Estimated by a model fitted to DFT

surrogate r2SCAN+rVV10 run on Rh2P(100) on top of CaAg(001) finished: interface separation energy = 2.99 J m-2
surrogate r2SCAN+rVV10 run on Nb3Sn(100) on top of MoP(0001) finished: interface separation energy = 4.32 J m-2
surrogate r2SCAN+rVV10 run on R-3m Sb(0001) on R-3 CaPdF6(01-12) (remark: this method failed a lab check: work of separation) finished: interface separation energy = 0.73 J m-2
surrogate r2SCAN+rVV10 run on NbAs2(20-1) on top of RbHoO2(10-11) (remark: this method failed a lab check: work of separation) finished: interface separation energy = 0.72 J m-2
surrogate r2SCAN+rVV10 run on Nb3Si2(110) on top of Nb3S4(10-10) finished: interface separation energy = 2.89 J m-2
surrogate r2SCAN+rVV10 run on Fm-3m K2Pt(110) on P-43m Cu3VS4(100) finished: interface separation energy = 1.08 J m-2
surrogate r2SCAN+rVV10 run on YAg(100) on top of Y3Ge4(001) finished: interface separation energy = 2.58 J m-2
surrogate r2SCAN+rVV10 run on Cu2SnTe3(101) on top of MoP2(021) finished: interface separation energy = 1.24 J m-2
surrogate r2SCAN+rVV10 run on Ti2C(110) on top of Ir(110) finished: interface separation energy = 5.75 J m-2
surrogate r2SCAN+rVV10 run on Pb2O3(100) on top of ZnSe(110) finished: interface separation energy = 0.84 J m-2
surrogate r2SCAN+rVV10 run on Ta5Ge3(110) on top of Pd2Si(11-21) finished: interface separation energy = 3.58 J m-2
surrogate r2SCAN+rVV10 run on Pt(111) on top of ThSe(100) finished: interface separation energy = 3.83 J m-2
surrogate r2SCAN+rVV10 run on CoPt(100) on top of AgI(110) (remark: this method failed a lab check: work of separation) finished: interface separation energy = 1.42 J m-2
surrogate r2SCAN+rVV10 run on Au(111) on top of NdZn(110) finished: interface separation energy = 2.87 J m-2
surrogate r2SCAN+rVV10 run on Ag(111) bonded to Ti-terminated 312 MAX-type Ti3AlC2(0001) (remark: this method has passed no lab check, and failed one on pairs that react) finished: work of interfacial separation per unit area = 3.29 J m-2
surrogate r2SCAN+rVV10 run on Bi(0001) bonded to BaO-terminated cubic perovskite-type BaZrO3(001) (remark: this method failed a lab check: a work of adhesion's change between two substrates) finished: work of interfacial separation per unit area = 0.38 J m-2
surrogate r2SCAN+rVV10 run on Ni3Sn4(100) on top of ZrB12(100) finished: interface separation energy = 3.12 J m-2
surrogate r2SCAN+rVV10 run on ScS(100) on top of Zr3Te(100) finished: interface separation energy = 1.45 J m-2
surrogate r2SCAN+rVV10 run on LuPd(100) on top of Ba3SiO5(001) (remark: this method failed a lab check: work of separation) finished: interface separation energy = 1.28 J m-2
surrogate r2SCAN+rVV10 run on Cr3C2(101) on top of InGaO3(11-20) (remark: this method failed a lab check: work of separation) finished: interface separation energy = 2.66 J m-2
surrogate r2SCAN+rVV10 run on Zr3Te(110) on top of YB6(110) finished: interface separation energy = 4.66 J m-2
surrogate r2SCAN+rVV10 run on Co2B(101) on top of Mo3B2(100) finished: interface separation energy = 4.56 J m-2
surrogate r2SCAN+rVV10 run on β-W(100) on top of PtTe2(0001) finished: interface separation energy = 2.51 J m-2
surrogate r2SCAN+rVV10 run on Pnma SrSnO3(001) on R-3m RbLuO2(0001) finished: interface separation energy = 0.58 J m-2
surrogate r2SCAN+rVV10 run on InP(100) on top of RbO(001) finished: interface separation energy = 0.34 J m-2
surrogate r2SCAN+rVV10 run on CuZn(110) on Nb2C(01−12) (anti-CdI2 structure) (remark: this method has passed no lab check, and failed one on pairs that react) finished: work of interfacial separation per unit area = 3.08 J m-2
surrogate r2SCAN+rVV10 run on YGa2(10-11) on top of LaSeF(10-12) (remark: this method failed a lab check: work of separation) finished: interface separation energy = 1.36 J m-2
surrogate r2SCAN+rVV10 run on I4/m Nb5Se4(100) on I41/amd TbVO4(100) (remark: this method failed a lab check: work of separation) finished: interface separation energy = 0.59 J m-2
surrogate r2SCAN+rVV10 run on LaB6(111) on top of Mo2GaC(0001) finished: interface separation energy = 4.02 J m-2
surrogate r2SCAN+rVV10 run on Na2Se(111) on top of NaBiO3(0001) finished: interface separation energy = 0.68 J m-2
surrogate r2SCAN+rVV10 run on P21/c MoO2(010) on P-3m1 Ta2C(0001) finished: interface separation energy = 4.1 J m-2
surrogate r2SCAN+rVV10 run on P63/mmc PtSn(10-10) on I-42d MgGeAs2(110) (remark: this method failed a lab check: work of separation) finished: interface separation energy = 1.47 J m-2